Within ML-HSE06, the (010) surface of CuMgCoO3 (P21/c) (from the bulk band edges) is found to have a valence band maximum below the vacuum level of 5.40 eV.
The (100) face of Ca5As4 (Cmce) (from the bulk band edges) was studied in ML-HSE06, where its valence band maximum below the vacuum level equals 4.84 eV.
Within ML-HSE06, the (100) face of Cu2Ti3O8 (C2/m) (from the bulk band edges) is found to have a valence band maximum below the vacuum level of 7.61 eV.
Within ML-r²SCAN, the (100) face of TlInGa2Se4 (I422) (from the bulk band edges) is found to have a valence band maximum below the vacuum level of 5.49 eV.
Within ML-HSE06, the (11-3) surface of Y2CoGeO6 (P21/c) (from the bulk band edges) is found to have a valence band maximum below the vacuum level of 6.64 eV.
Within ML-r²SCAN, the (10-13) face of ordered In0.25Ga0.75S (P63/mmc) (from the bulk band edges) is found to have a valence band maximum below the vacuum level of 5.68 eV.
Within ML-HSE06, the (112) face of Ga2CO5 (P-1) (from the bulk band edges) is found to have a valence band maximum below the vacuum level of 9.10 eV.
Within ML-HSE06, the (114) face of Cs2MgBr4 (I4/mmm) (from the bulk band edges) is found to have a valence band maximum below the vacuum level of 6.86 eV.
Within ML-r²SCAN, the (310) face of Ag2Te (Pn-3m) (from the bulk band edges) is found to have a valence band maximum below the vacuum level of 5.32 eV.
Within ML-HSE06, the (120) face of ordered CdTe0.6Se0.4 (Fdd2) (from the bulk band edges) is found to have a valence band maximum below the vacuum level of 5.83 eV.
Within ML-r2SCAN+U, the (30-2) surface of LuSr2Mn2Si4O14 (P-1) (from the bulk band edges) is found to have a valence band maximum below the vacuum level of 5.36 eV.
The (120) face of CsInSb4 (Pnma) (from the bulk band edges) was studied in ML-HSE06, where its valence band maximum below the vacuum level equals 3.99 eV.